Estimated by a model fitted to DFT

Si-I, Mn at an interstitial site complexed with C at an interstitial site by surrogate HSE06 -> binding energy Eb ((C_{i}-Mn_{i})[1-] formed from C_{i}[1-] + Mn_{i}[0], positive means attraction) 2.23 eV